These notes report only estimates from a machine-learned model of what the named methods would give, not calculations or measurements. Some random noise has been added.

For the complex formed when an interstitial N atom joins a vacant site bordered by three C in substitutional positions in α-Ge (remark: all defects neutral), the interstitial trapping energy at the estimated DFT-HSE06 level of theory is 3.7 eV.
If you need the impurity-modified work of separation for In(101)/RuSi(110) with C at a dose of 1.3e15 cm^-2 between film and substrate (remark: not checked against measurements), estimated DFT-r2SCAN gives about 1.3 J/m².
This section concerns RuAl(110) in contact with ScB2(10-11) across an interface containing 3.6e14 atoms/cm² of S (remark: not checked against measurements), whose relaxed work of separation (cost per unit area of detaching the film, with the impurity on the more favourable face) in estimated DFT-r2SCAN is 0.99 J/m².
Result for the Fe_Ge-Pt_i associate in germanium, estimated DFT-HSE06 level, pairing energy (neutral pair from neutral constituents, > 0 is attractive): about 1.49 eV.
For the film-substrate work of separation (including relaxation, with the impurity remaining on the surface where it is more stable) of Cd(0001)/BaWO4(001) with 7.9 atoms of O per square nanometre between film and substrate (remark: not checked against measurements), estimated DFT-r2SCAN yields about 0.66 J/m².
System: the magnesium-zirconium pair (Mg_{Mo}–Zr_{i}) in 2H-molybdenum disulfide; functional: estimated DFT-HSE06; binding energy (positive if they attract) (between neutral defects): 2.56 eV.
The value we adopt for the estimated DFT-HSE06 binding energy (positive if they attract) (between neutral defects) of a complex of a Te dopant on a N site and a vacant N site (Te_{N}–Va_{N}) in wurtzite gallium mononitride is 1.5 eV.
